Formula, Space group, Case, Theory, Remark, Result
Ni5SnP, "P4/mmm, no. 123", (106) surface plane, ML-RPBE, -, carbon adsorption energy calculated with the RPBE functional 2.0 eV
La4SbO4Br, "P-1, no. 2", -, ML-r²SCAN, -, r2SCAN high-frequency relative permittivity 6.6
Hg2S2O7, "C2, no. 5", Pr_{Hg}, "an ML model of the study of a defect (r²SCAN, against HSE06's band edges)", further charges may be stable, "E_form (mid-gap Fermi level, growth conditions favoring the defect) 1.7 eV"
Nb2OS2, "I4/mmm, no. 139", -, ML-r²SCAN, -, predicted band-gap energy 0.0 eV
Ag6Bi2Se3S3, "R3c, no. 161", -, ML-r²SCAN+rVV10, -, bulk elastic modulus 42 GPa
AgGaTe2(110) (I-42d) deposited on As2Te3(001) (C2/m), -, -, ML-r²SCAN+rVV10 with HSE06 band edges, -, hole barrier from AgGaTe2 into As2Te3 0.0 eV
Ga(010) on Ti-ended PbTiO3(100) (tetragonal perovskite structure), -, -, ML-r²SCAN+rVV10 with HSE06 band edges, -, electron injection barrier 0.8 eV
Ti12AgIr3C4, "I-4m2, no. 119", -, ML-r²SCAN, -, bulk elastic modulus 191 GPa
YBiO3, "P21/c, no. 14", "Vac_{Bi}^0, Bi-rich", ML-r²SCAN, -, defect formation enthalpy ΔH_f 5.1 eV
Rb4TeBr2, "I4/mmm, no. 139", -, ML-r²SCAN+rVV10, -, bulk elastic modulus 12 GPa
Li3Mn4CuAs4, "P-42m, no. 111", -, ML-r²SCAN, -, modulus of elasticity in shear 39 GPa
ML MoS2 on a Mg(0001) electrode, -, -, ML-r²SCAN+rVV10 with HSE06 band edges, this method failed a lab check, electron injection barrier 0.4 eV
HfTi4N4, "C2/m, no. 12", -, ML-r²SCAN, -, intraband plasma frequency 3.6 eV
MgGaO2, "Ima2, no. 46", -, ML-r²SCAN, -, r2SCAN high-frequency relative permittivity 4.0
Si6SnPbO16, "R-3, no. 148", -, ML-DD-RSH-CAM with spin-orbit coupling, -, predicted band-gap energy 6.4 eV
CaMoO4, P21/c, O vacancy, ML-HSE06, further charges may be stable, E(+/0) - E_VBM 4.3 eV
amorphous Nb10Sb90, -, -, ML-r²SCAN+rVV10, a learned potential made the glass, gravimetric density 6.2 g cm⁻³
Zr2FeB10, "Pbam, no. 55", (201) surface plane, an ML model of the study of adsorption in HSE06 (starting from r²SCAN's structures), -, NH3 adsorption energy (HSE06) -1.3 eV
LaIr2 contact to In2AsP(110), -, -, ML-r²SCAN, -, interfacial energy σ 0.1 J/m²
Ba6Ir2RhN3, "Pnma, no. 62", -, ML-r²SCAN, -, modulus of elasticity in shear 21 GPa
Ag3Zn6Al, "P21/m, no. 11", -, ML-r²SCAN, -, bulk elastic modulus 96 GPa
La2Hg9Ge4F24, "P-3, no. 147", (0001) surface plane, ML-r²SCAN+D4, -, specific surface energy 0.2 J/m²
CoC4O4·4H2O, "C2/c, no. 15", -, ML-r²SCAN+U, without LO-TO splitting, highest Γ-point phonon frequency 3543 1/cm
GaAs(100) (F-43m) deposited on Ga2O3(100) (C2/m), -, -, ML-r²SCAN+rVV10 with HSE06 band edges, -, hole barrier from GaAs into Ga2O3 3.7 eV